Q: What does ML-r²SCAN give for GaPd₅Ca₂ in #55?
A: The energy width ΔE of the hyperbolic window is 0.00 eV.

Task: estimate the ML-r²SCAN result for Ti3Nb2Ir in P63/mmc.
Answer: energy width ΔE of the hyperbolic window 0.00 eV

Task: estimate the ML-r²SCAN+rVV10 result for AuRh₂Y₆As₃ in #12.
Answer: energy width ΔE of the hyperbolic window 0.00 eV

Task: estimate the ML-r²SCAN result for Ti4N2BiAs in P-6m2.
Answer: energy width ΔE of the hyperbolic window 0.00 eV

Task: estimate the ML-r²SCAN result for Bi₅Sc₂₀C₁₀Se₃O₂ in #6.
Answer: energy width ΔE of the hyperbolic window 0.19 eV

Task: estimate the ML-r²SCAN result for La₄BaGe₃ in #123.
Answer: energy width ΔE of the hyperbolic window 0.00 eV

Task: estimate the ML-r²SCAN result for Ta2W3 in I4/mmm.
Answer: energy width ΔE of the hyperbolic window 0.00 eV

Task: estimate the ML-r²SCAN result for Sr2MnPt4Sn3 in P-4m2.
Answer: energy width ΔE of the hyperbolic window 0.00 eV

Q: What does ML-r²SCAN give for AgMnV₄ in #123?
A: The energy width ΔE of the hyperbolic window is 0.00 eV.

Q: What does ML-r²SCAN give for Ta₃WCa₃N₈ in #123?
A: The energy width ΔE of the hyperbolic window is 0.22 eV.

Q: What does ML-r²SCAN give for V2Mn3Al in R-3m?
A: The energy width ΔE of the hyperbolic window is 0.00 eV.

Q: What does ML-r²SCAN give for Y₂Ge₃ in #69?
A: The energy width ΔE of the hyperbolic window is 0.00 eV.

Task: estimate the ML-r²SCAN result for NbLa₂SrN₄ in #63.
Answer: energy width ΔE of the hyperbolic window 0.02 eV

Task: estimate the ML-r²SCAN result for Mo₃Ta₃Hf₄C₁₀ in #165.
Answer: energy width ΔE of the hyperbolic window 0.00 eV

Task: estimate the ML-r²SCAN result for Hf2Ir9Sn in P4/mmm.
Answer: energy width ΔE of the hyperbolic window 0.00 eV

Task: estimate the ML-r²SCAN result for Al₂ZnY₃ in #123.
Answer: energy width ΔE of the hyperbolic window 0.00 eV

Task: estimate the ML-r²SCAN result for Sr₃ClGa₃Si₂ in #189.
Answer: energy width ΔE of the hyperbolic window 0.00 eV

Task: estimate the ML-r²SCAN result for HfFeTa₂ in #38.
Answer: energy width ΔE of the hyperbolic window 0.00 eV

Task: estimate the ML-r²SCAN result for GaAu₃Ca₂Ge₄ in #115.
Answer: energy width ΔE of the hyperbolic window 0.00 eV

Q: What does ML-r²SCAN give for HfYLa₂N₄ in #10?
A: The energy width ΔE of the hyperbolic window is 0.00 eV.

Task: estimate the ML-r²SCAN result for TiZn13 in C2/m.
Answer: energy width ΔE of the hyperbolic window 0.00 eV

Task: estimate the ML-r²SCAN+rVV10 result for Tb₈AsTe₃S₃ in #166.
Answer: energy width ΔE of the hyperbolic window 0.00 eV

Q: What does ML-r²SCAN give for MgGe₂Ga in #194?
A: The energy width ΔE of the hyperbolic window is 0.00 eV.

Task: estimate the ML-r²SCAN result for TiGeAg in #164.
Answer: energy width ΔE of the hyperbolic window 0.00 eV